Properties predicted by machine learning for materials that may not exist

ML-r2SCAN+rVV10 gives monolayer HfS2 on Ir(100) an unrelaxed work of adhesion of 2.03 J m-2. ML-r2SCAN predicts that HgWO$_{3}$F$_{2}$ (P2$_{1}$/m) (remark: without LO-TO splitting) has a highest Γ-point phonon frequency of 990 cm-1. ML-r2SCAN+rVV10 predicts that Ba$_{3}$NiSb$_{3}$As$_{2}$ (I4/mmm) (remark: without LO-TO splitting) has a highest Γ-point phonon frequency of 216 cm-1. ML-r2SCAN+rVV10 with HSE06 band edges gives a film of Pd$_{5}$B$_{2}$ (100) on CdSnAs$_{2}$ (110) (remark: this method failed a lab check) an n-SBH of -0.23 eV. ML-r2SCAN+U, with HSE06's ε∞ gives Ga$_{5}$Cr$_{3}$O$_{12}$ (P2$_{1}$/m) a low-frequency dielectric constant of 10.2. ML-r2SCAN predicts that the (001) surface of CsSH (P21/m) has an ionisation energy of 4.52 eV. ML-r2SCAN predicts that NaAuBiSb (P63/m) has a rigidity modulus of 12.7 GPa. ML-r2SCAN+rVV10 predicts that Sr$_{6}$Cd$_{3}$Ga$_{2}$SiSb$_{3}$Au$_{3}$ (Cmmm) has a formation energy from the elements of -0.78 eV/atom. an ML model of the study of adsorption in HSE06+D4 (starting from r2SCAN's structures) gives the (111) surface of Pt2AsTe (Fmmm) an E$_{ads}$(H) from HSE06+D4 of -0.25 eV. ML-r2SCAN+rVV10 with HSE06 band edges gives Ag (001) on ScPO$_{4}$ (100) an n-SBH of 1.83 eV. ML-RPBE predicts that the Tm$_{2}$Pt$_{3}$Ge$_{4}$(101) surface (P2$_{1}$/c) has a RPBE adsorption energy of C of 3.07 eV. an ML model of a dielectric-dependent hybrid+SOC predicts that the β-AlGaO$_{3}$/β-Al$_{0.5}$In$_{0.25}$Ga$_{1.25}$O$_{3}$ heterojunction (substrate: β-Al$_{0.75}$Ga$_{1.25}$O$_{3}$(001)) (remark: this method failed a lab check) has a CBO (β-Al$_{0.5}$In$_{0.25}$Ga$_{1.25}$O$_{3}$ − β-AlGaO$_{3}$) of -0.80 eV. ML-r2SCAN+rVV10 predicts that InTaS$_{4}$ (P6$_{3}$/mmc) has a rigidity modulus of 21.2 GPa. ML-r2SCAN+rVV10 gives amorphous Zr$_{22}$Te$_{61}$Se$_{17}$ (remark: a learned potential made the glass) a mass density of 5.37 g/cm³. ML-r2SCAN with HSE06 band edges gives Nb3Rh on AlN(10-10) (remark: this method failed a lab check) an n-SBH of 2.63 eV. an ML model of a dielectric-dependent hybrid+SOC gives the YScO$_{3}$/YIn$_{x}$Lu$_{1-x}$O$_{3}$ (x = 0.5) heterojunction (substrate: BaSnO$_{3}$(001)) (remark: this method failed a lab check) a VBO (YScO$_{3}$ − YIn$_{0.5}$Lu$_{0.5}$O$_{3}$) of -0.09 eV. ML-r2SCAN+rVV10 gives the Ba$_{8}$Ga$_{3}$Cu$_{6}$P$_{2}$Pt$_{4}$(10$\bar{1}$2) surface (P$\bar{6}$m2) a work function Φ of 2.62 eV. ML-r2SCAN predicts that the Sc$_{4}$RhCu$_{2}$In(10$\bar{1}$4) surface (R$\bar{3}$m) has a work function Φ of 3.46 eV. ML-r2SCAN gives Mg$_{3}$InSn (P2$_{1}$/m) a ρ(300 K) of 17.4 μΩ·cm. ML-r2SCAN predicts that the crystalline Ta$_{3}$PtC$_{4}$/Al$_{2}$O$_{3}$ interface (remark: a learned potential made the glass) has an unrelaxed W$_{sep}$ of 1.37 J m-2. ML-HSE06 gives Tb substituting for Pb in palmierite (potassium lead sulfate) (remark: further charges may be stable; 4f levels left out) a (1+/0) defect level above the top of the valence band of 4.76 eV. ML-r2SCAN+rVV10 with HSE06 band edges predicts that a Ge-on-Te antisite defect (GeTe) in Sr$_{5}$GeTe$_{6}$ (C2/m) (optimal growth conditions for forming the defect) (remark: further charges may be stable) has a defect formation energy E^f for a mid-gap Fermi level of 2.90 eV. ML-r2SCAN gives Cu as a dilute alloying solute in Sc (Fm$\bar{3}$m) a solution energy relative to the elemental solute of 0.19 eV. ML-r2SCAN+rVV10 predicts that the TlGeSe$_{3}$(010) surface (Cc) has an ionisation energy of 5.49 eV.